Rough figures, taken from calculations and perturbed at random

{"formula": "β-gallium(III) oxide", "sg": "C2/m", "case": "defect pair of O-site F and Ga-site Si", "xc": "approximate HSE", "pairing energy (positive means attraction) for E_F at the CBM [eV]": -0.72}